Estimated by a model fitted to DFT

Td-WTe$_{2}$(001) on a cubic BaSe(100) substrate was studied in estimated r²SCAN+rVV10 (remark: this method failed a lab check: work of separation), where its W$_{sep}$ equals 0.3 J/m2.

Pm-3m ZrIr3(111) on R-3c CaCO3(10-14) was studied in estimated r²SCAN+rVV10 (remark: this method failed a lab check: work of separation), where its W$_{sep}$ equals 1.1 J/m2.

rhombohedral CdCN$_{2}$(01$\bar{1}$2) on a trigonal Rb$_{2}$PtC$_{2}$(10$\bar{1}$0) substrate was studied in estimated r²SCAN+rVV10, where its W$_{sep}$ equals 0.4 J/m2.

Within estimated r²SCAN+rVV10, tetragonal CuMnAs(001) on a tetragonal WO$_{3}$(001) substrate (remark: this method failed a lab check: work of separation) is found to have a W$_{sep}$ of 1.2 J/m2.

Within estimated r²SCAN+rVV10, Sc(0001) on YB2(10−11) (aluminium diboride structure) (remark: this method has passed no lab check, and failed one on pairs that react) is found to have a W$_{sep}$ of 2.7 J/m2.

monoclinic HfTe$_{3}$(001) on a loellingite FeAs$_{2}$(101) substrate was studied in estimated r²SCAN+rVV10 (remark: this method failed a lab check: work of separation), where its W$_{sep}$ equals 0.9 J/m2.

scheelite-type SrZnF$_{4}$(001) on a trigonal SrSb$_{2}$O$_{6}$(10$\bar{1}$2) substrate was studied in estimated r²SCAN+rVV10, where its W$_{sep}$ equals 1.3 J/m2.

rock-salt GdSb(100) on a rhombohedral BaGeF$_{6}$(10$\bar{1}$0) substrate was studied in estimated r²SCAN+rVV10 (remark: this method failed a lab check: work of separation), where its W$_{sep}$ equals 0.7 J/m2.

Within estimated r²SCAN+rVV10, bcc Li(100) on a L12 Ni$_{3}$Si(111) substrate is found to have a W$_{sep}$ of 2.1 J/m2.

C49 ZrSi$_{2}$(021) on a cubic LiZn(111) substrate was studied in estimated r²SCAN+rVV10, where its W$_{sep}$ equals 1.7 J/m2.

cubic Xe(111) on an orthorhombic MgTi$_{2}$O$_{5}$(110) substrate was studied in estimated r²SCAN+rVV10, where its W$_{sep}$ equals 0.2 J/m2.

hexagonal PtSb(10$\bar{1}$0) on a cubic ZnSe(110) substrate was studied in estimated r²SCAN+rVV10 (remark: this method failed a lab check: work of separation), where its W$_{sep}$ equals 0.6 J/m2.

Fddd TiSi2(001) on Pm-3m HfRu(110) was studied in estimated r²SCAN+rVV10, where its W$_{sep}$ equals 3.9 J/m2.

cubic LaSn$_{3}$(110) on a cubic InP(110) substrate was studied in estimated r²SCAN+rVV10 (remark: this method failed a lab check: work of separation), where its W$_{sep}$ equals 1.1 J/m2.

Within estimated r²SCAN+rVV10, fcc Ac(110) on a kagome CoSn(10$\bar{1}$0) substrate is found to have a W$_{sep}$ of 2.6 J/m2.

Within estimated r²SCAN+rVV10, tetragonal Nb$_{5}$Si$_{3}$(101) on a bcc Li(110) substrate is found to have a W$_{sep}$ of 2 J/m2.